At the ML-r2SCAN meta-GGA level, SrMg2Ca2 (space group I4/mmm) shows an absorptive part of the interband relative permittivity at 5 eV of 2.2.
At the ML-r2SCAN meta-GGA level, Yb2Zn16Pd3Pt9 (space group P2_12_12_1) shows an absorptive part of the interband relative permittivity at 5 eV of 6.1.
According to ML-r2SCAN meta-GGA, Ba7Co2Ga2 (space group Cmmm) has an absorptive part of the interband relative permittivity at 5 eV of 3.0.
According to ML-r2SCAN meta-GGA, Ga2RhPdP2 (space group P-6m2) has an absorptive part of the interband relative permittivity at 5 eV of 10.